Surrogate-model predictions

- bixbyite In2O3 [Ia-3], W on In's site next to interstitial Cu: ML-HSE06 (remark: shallow levels aren't counted) (+3/+2) triple donor level above the valence band 2.33 eV
- wurtzite AlN [P63mc], Mn on Al's site next to Zr on Al's site: ML-estimated HSE06 (remark: shallow levels aren't counted) (+1/0) donor level above the valence band 1.75 eV